EuPtTiTe5 in Cmmm | ML-r²SCAN | ΔHf: -0.86 eV per atom
Sr2Pb2As2N in C2 | ML-r²SCAN | ΔHf: -0.64 eV per atom
Ti₂S in R3̄m, rhombohedral | ML-r²SCAN | ΔHf: -1.10 eV per atom
Cr₈Si₇GeP₈ in Pnma, orthorhombic | ML-r²SCAN | ΔHf: -0.30 eV per atom